These calculated values have been blurred a little, so none is exact

According to approximate HSE06, Y on Hf's site next to Zr on Hf's site in o-HfO2 (Pca21) (remark: the host may rearrange around Y_Hf(+1)) has a binding energy for Y_Hf(+1) + Zr_Hf(0) → Y_Hf–Zr_Hf(+1) of 0.01 eV.